K$_{2}$LiRhF$_{6}$ (Fm$\bar{3}$m) was studied in ML-r2SCAN with spin–orbit coupling, where its valence-band linear Rashba/Dresselhaus spin-splitting coefficient equals 0.0000 eV Å.
Within ML-r2SCAN with spin–orbit coupling, Tl$_{2}$CuHgBr$_{6}$ (C2/m) is found to have a valence-band linear Rashba/Dresselhaus spin-splitting coefficient of 0.0000 eV Å.
RaYCuSe$_{3}$ (Cmcm) was studied in ML-r2SCAN with spin–orbit coupling, where its valence-band linear Rashba/Dresselhaus spin-splitting coefficient equals 0.0000 eV Å.
Within ML-r2SCAN with spin–orbit coupling, Na$_{3}$SnPS$_{7}$ (P$\bar{1}$) is found to have a valence-band linear Rashba/Dresselhaus spin-splitting coefficient of 0.0000 eV Å.
Within ML-r2SCAN with spin–orbit coupling, C$_{10}$H$_{8}$Cl$_{2}$HgN$_{2}$Ga$_{2}$ (C2/c) is found to have a valence-band linear Rashba/Dresselhaus spin-splitting coefficient of 0.0000 eV Å.
Within ML-r2SCAN with spin–orbit coupling, B$_{4}$O$_{3}$N$_{2}$ (P1) is found to have a valence-band linear Rashba/Dresselhaus spin-splitting coefficient of 0.0375 eV Å.
Within ML-r2SCAN with spin–orbit coupling, K$_{4}$MgF$_{6}$ (P2$_{1}$) is found to have a valence-band linear Rashba/Dresselhaus spin-splitting coefficient of 0.0613 eV Å.
PrOBr (praseodymium oxide bromide) (P4/nmm) was studied in ML-r2SCAN with spin–orbit coupling, where its valence-band linear Rashba/Dresselhaus spin-splitting coefficient equals 0.0000 eV Å.
Within ML-r2SCAN with spin–orbit coupling, K2TiBr4F2 (C2/m) is found to have a valence-band linear Rashba/Dresselhaus spin-splitting coefficient of 0.0000 eV Å.
LiVRhIn (F$\bar{4}$3m) was studied in ML-r2SCAN with spin–orbit coupling, where its valence-band linear Rashba/Dresselhaus spin-splitting coefficient equals 0.1834 eV Å.
Within ML-r2SCAN with spin–orbit coupling, MgCd$_{3}$(P$_{2}$O$_{7}$)$_{2}$ (P2$_{1}$/c) is found to have a valence-band linear Rashba/Dresselhaus spin-splitting coefficient of 0.0000 eV Å.
Within ML-r2SCAN with spin–orbit coupling, TlIn$_{6}$Al$_{8}$IrO$_{24}$ (P2/m) is found to have a valence-band linear Rashba/Dresselhaus spin-splitting coefficient of 0.0000 eV Å.
Within ML-r2SCAN with spin–orbit coupling, Na$_{2}$Li$_{2}$SnO$_{4}$ (C2/m) is found to have a valence-band linear Rashba/Dresselhaus spin-splitting coefficient of 0.0000 eV Å.
Ge3MoSe7O (I4122) was studied in ML-r2SCAN with spin–orbit coupling, where its valence-band linear Rashba/Dresselhaus spin-splitting coefficient equals 0.1421 eV Å.
Within ML-r2SCAN with spin–orbit coupling, CsInSb$_{2}$Cl$_{8}$ (R$\bar{3}$) is found to have a valence-band linear Rashba/Dresselhaus spin-splitting coefficient of 0.0000 eV Å.
Within ML-r2SCAN with spin–orbit coupling, Sm$_{9}$Sc$_{2}$RhO$_{18}$ (P2$_{1}$/c) is found to have a valence-band linear Rashba/Dresselhaus spin-splitting coefficient of 0.0000 eV Å.
Cs$_{3}$VTe$_{3}$Se (Pnma) was studied in ML-r2SCAN with spin–orbit coupling, where its valence-band linear Rashba/Dresselhaus spin-splitting coefficient equals 0.0000 eV Å.
SrDy2O4 (Fd-3m) was studied in ML-r2SCAN with spin–orbit coupling, where its valence-band linear Rashba/Dresselhaus spin-splitting coefficient equals 0.0000 eV Å.
Within ML-r2SCAN with spin–orbit coupling, AuInClBr$_{3}$ (P1) is found to have a valence-band linear Rashba/Dresselhaus spin-splitting coefficient of 0.1561 eV Å.
Within ML-r2SCAN with spin–orbit coupling, Sc$_{2}$MgNiO$_{6}$ (P2$_{1}$/c) is found to have a valence-band linear Rashba/Dresselhaus spin-splitting coefficient of 0.0000 eV Å.
Within ML-r2SCAN with spin–orbit coupling, BiCl$_{3}$ (bismuth(III) chloride) (Cmcm) is found to have a valence-band linear Rashba/Dresselhaus spin-splitting coefficient of 0.0000 eV Å.
Within ML-r2SCAN with spin–orbit coupling, BaAg$_{2}$Ta$_{4}$O$_{12}$ (P4/nbm) is found to have a valence-band linear Rashba/Dresselhaus spin-splitting coefficient of 0.0000 eV Å.
Within ML-r2SCAN with spin–orbit coupling, Na$_{7}$SrV$_{7}$W$_{8}$N$_{2}$O$_{43}$ (P$\bar{1}$) is found to have a valence-band linear Rashba/Dresselhaus spin-splitting coefficient of 0.0000 eV Å.
La$_{5}$Al$_{5}$Co$_{3}$Ge$_{2}$Te$_{15}$ (P2$_{1}$/m) was studied in ML-r2SCAN with spin–orbit coupling, where its valence-band linear Rashba/Dresselhaus spin-splitting coefficient equals 0.0000 eV Å.